In place of calculations or measurements, all entries below give a machine-learned model's estimate of what the named method would yield. Some random noise has been added.

For the Au(001)/monoclinic tungsten trioxide-type WO3(001) boundary decorated with 12.9 B atoms per square nanometre (remark: this method failed a lab check: a work of adhesion's change between two substrates), we find the ML-predicted r2SCAN+rVV10 interfacial work of separation to be 1.4 J m-2.
In the case of an interface holding S at a coverage of 0.95 ML between Ag(111) and HfO2(001) (baddeleyite type) (remark: not checked against measurements), the relaxed work of separation from ML-predicted DFT (r2SCAN) is 0.1 J m-2.
Using ML-predicted DFT (r2SCAN), we find that the film-substrate work of separation (including relaxation, with the impurity remaining on the surface where it is more stable) for an overlayer of W(110) on Co2Si-type Ni2Si(210) with H at 7.3 atoms per nm² at the buried interface (remark: not checked against measurements) is about 2.7 J m-2.
For the relaxed separation work for an overlayer of TiAl(101) on olivine-type BeAl2O4(101) with 3.5 atoms of Cl per square nanometre at the buried interface (remark: this method failed a lab check: a work of adhesion's change between two substrates), the ML-predicted r2SCAN+rVV10 value is 0.6 J m-2.
ML-predicted DFT (r2SCAN) puts the work of separation after relaxation for the Co(0001)/CrB-type VB(111) interface after the addition of 1.0e15 N atoms per square centimetre (remark: not checked against measurements) at about 3.1 J m-2.
The ML-predicted r2SCAN+rVV10 result for the impurity-modified work of separation of an overlayer of Cr(110) on rock salt-type MgO(110) with B at an areal density of 13.4 nm^-2 at the buried interface (remark: this method failed a lab check: a work of adhesion's change between two substrates) is about 2.56 J m-2.
Note on Au(111) on O-terminated delafossite-type PtCoO2(0001) with F at 0.71 monolayer coverage trapped beneath the film (remark: not checked against measurements): relaxed adhesion energy (work per area to split the interface, minimized over which surface keeps the impurity) with ML-predicted DFT (r2SCAN) is 0.2 J m-2.
Based on ML-predicted DFT (r2SCAN), the relaxed separation energy per unit area for Ga(010) on FeB-type TiSi(001) with Ti at an areal density of 8.5 nm^-2 where the two meet (remark: not checked against measurements) is estimated at 3.20 J m-2.
The predicted relaxed separation work for the Ni(111)/wurtzite-type AlN(10-10) interface with 8.9 atoms of H per square nanometre (remark: not checked against measurements), using ML-predicted DFT (r2SCAN), is 1.2 J m-2.
If you need the relaxed work of adhesion for a film of Pd(111) on ZrO2(111) (baddeleyite type) with B at 5.1 atoms per nm² at the interface (remark: this method failed a lab check: a work of adhesion's change between two substrates), ML-predicted r2SCAN+rVV10 gives about 1.52 J m-2.
The ML-predicted DFT (r2SCAN) functional places the interfacial work of separation (both surfaces relaxed, impurity retained by the one that binds it more strongly) for CuPd(110) in contact with In2O3(110) (bixbyite type) across an interface containing 1.4e15 atoms/cm² of Cl (remark: not checked against measurements) at about 0.3 J m-2.
